* CdP2 (C2/c), Cd migration by the vacancy mechanism, path: the easiest: ML-HSE06 on a learned potential's paths migration energy barrier 0.8 eV
* TlDyTe4 (P4/nbm), Dy vacancy: ML-r²SCAN+rVV10 with HSE06 band edges (remark: further charges may be stable; 4f levels left out) E(+1/0) - E_VBM 0.0 eV
* Ca2FeAu2 (P4/mbm): ML-DFT-r2SCAN plasma energy 2.9 eV
* O₇W₂Y₂(0001) surface (No. 160): ML-DFT-r2SCAN specific surface energy 1.2 J m-2
* AsO₆PtY(0001) surface (No. 149): an ML model of the study of adsorption in HSE06+D4 (starting from r²SCAN's structures) E_ads of CO (HSE06+D4) -1.0 eV
* Ac₃As₉H₁₂C₃N₂ (No. 13), neutral point defect V_{C}, C-rich growth conditions: ML-DFT-r2SCAN formation energy 1.1 eV
* HfO₂Sb (No. 36): ML-r²SCAN+U+rVV10 predicted energy band gap 0.0 eV
* InGaAs (In fraction 0.6875)/In₀.₆₈₇₅Al₀.₃₁₂₅As₀.₇₅Sb₀.₂₅ heterojunction, strained to GaSb (001): ML-HSE06 + SOC (remark: this method failed a lab check) conduction band lineup (In₀.₆₈₇₅Al₀.₃₁₂₅As₀.₇₅Sb₀.₂₅ measured from In₀.₆₈₇₅Ga₀.₃₁₂₅As) 0.4 eV
* ScPt on ZnO(0001): ML-r²SCAN with HSE06 band edges (remark: this method failed a lab check) n-type Schottky barrier height -0.6 eV
* Sn₃Y₂ (No. 187): ML-DFT-r2SCAN B0 63 GPa
* AgLaSrZn(2 1 0) surface (No. 216): ML-DFT-r2SCAN WF 2.8 eV
* Al₂P₂SZn (No. 29), point defect Oᵢ: an ML model of the study of a defect (r²SCAN, against HSE06's band edges) (remark: further charges may be stable) defect formation energy for a midgap Fermi level, minimized over the allowed atomic chemical potentials 2.3 eV
* amorphous P₀.₉B₀.₁O₂.₄–GaN interface: ML-r²SCAN with hybrid band edges (remark: a learned potential made the glass; this method failed a lab check) conduction band lineup (P₀.₉B₀.₁O₂.₄ measured from GaN) 4.9 eV
* Sr₂Zn(PO₄)₂·2H₂O (No. 2): ML-DFT-r2SCAN electron band mass 0.5 m₀
* glassy B-Li-La-O (cation ratio B:Li:La = 58:38:4): ML-DFT-r2SCAN (remark: a learned potential made the glass) low-frequency dielectric constant 6.5
* MnCoAs2 (Pmc21): ML-DFT-HSE06 predicted energy band gap 0.0 eV
* Cu₂InSe₃ (No. 44): ML-r²SCAN+rVV10 plasma energy 3.0 eV
* Au₇Ca₂Cu₇K₄(0 1 2) surface (No. 2): ML-DFT-r2SCAN WF 3.0 eV
* TiRe/InGaAs₂(110) metal-semiconductor junction: ML-DFT-r2SCAN interfacial energy γ 0.3 J m-2
* Rb2YBiTe4 (P2/m): ML-r²SCAN+rVV10 electron band mass 0.3 m₀
* Ag₂CuPSe₄ (No. 82), point defect Hᵢ: an ML model of the study of a defect (r²SCAN, against HSE06's band edges) (remark: further charges may be stable) defect formation energy for a midgap Fermi level, minimized over the allowed atomic chemical potentials 1.5 eV
* monolayer GaS on NbC(100): ML-r²SCAN+rVV10 with HSE06 band edges (remark: this method failed a lab check) n-type Schottky barrier height 0.3 eV
* Bi2NiO4 (P4/ncc): ML-PBEsol+U (remark: without LO-TO splitting) top zone-centre optical mode 614 cm⁻¹
* MgSe (P4/nmm), interstitial H: an ML model of the study of a defect (r²SCAN, against HSE06's band edges) (remark: further charges may be stable) defect formation energy for a midgap Fermi level, minimized over the allowed atomic chemical potentials 1.9 eV
* glassy antimony-tellurium-selenium (30 at.% Sb, 34 at.% Te and 36 at.% Se): ML-r²SCAN+rVV10 (remark: a learned potential made the glass) ΔEf -0.1 eV atom⁻¹
* Ca₇CdO₁₄Sr₆ (No. 22): ML-DFT-r2SCAN shear modulus of elasticity 67 GPa
* Ba4Nb25O40 (P2/m), (100) surface: ML-DFT-r2SCAN specific surface energy 1.0 J m-2
* CaIn₄S₇ (No. 7): ML-r²SCAN and r²SCAN+rVV10 total (electronic + ionic) dielectric constant 10
* BaLuMn5V5O15 (C2): ML-r²SCAN+U predicted energy band gap 0.9 eV
* NaS₂Y(11-26) surface (No. 166): ML-DFT-r2SCAN valence band maximum below the vacuum level 5.4 eV
* P₄TaVY₂ (No. 2): ML-DFT-r2SCAN plasma energy 2.1 eV
* In₃Se₄Ta (No. 217): ML-r²SCAN+rVV10 B0 24 GPa